I4/mmm Bi2O2Se(112) on R3m KBrO3(11-20) was studied in ML-r²SCAN+rVV10 with HSE06 band edges, where its ΔE_v (Bi2O2Se relative to KBrO3) equals 2.32 eV. Within ML-r²SCAN+rVV10 with HSE06 band edges, P4/nmm SrHCl(001) on F-43m LiZnP(110) is found to have a ΔE_v (SrHCl relative to LiZnP) of -2.77 eV. a film of tetragonal Bi2OS2(001) on cubic LiCl(100), lattice match 2 was studied in ML-r²SCAN+rVV10 with HSE06 band edges, where its ΔE_v (Bi2OS2 relative to LiCl) equals 2.28 eV. a film of cubic PbF2(110) on hexagonal BN(0001) was studied in ML-r²SCAN+rVV10 with HSE06 band edges, where its ΔE_v (PbF2 relative to BN) equals -0.40 eV.